Surrogate-model predictions for materials that may not exist (not first-principles results).

an ML model of a dielectric-dependent hybrid + spin-orbit coupling run on Ba0.5Pb0.5TiO3/Y0.5Bi0.5Al0.25Sc0.75O3 interface on a (001) KTaO3 substrate (remark: this method failed a lab check) finished: conduction band offset of Y0.5Bi0.5Al0.25Sc0.75O3 with respect to Ba0.5Pb0.5TiO3 = 1.67 eV
ML-r²SCAN+rVV10 run on amorphous As11Sb11Se45Te33 (remark: a learned potential made the glass) finished: energy of formation ΔEf = 0.01 eV atom⁻¹
ML-r²SCAN run on Sn3Zn–amorphous hafnium oxide interface, interfacial oxygen 7 nm⁻² (remark: a learned potential made the glass) finished: work per unit area to separate the interface without relaxation = 2.81 J m⁻²
ML-r²SCAN+rVV10 run on amorphous Ge34Si23S43 (remark: a learned potential made the glass) finished: density ρ = 2.99 g cm⁻³